Values estimated by a neural network for possibly hypothetical materials (not calculations)

Ge4Te92Se4 glass
functional: ML-r2SCAN+rVV10
remark: a learned potential made the glass
mass density ρm: 5.7 g/cm^3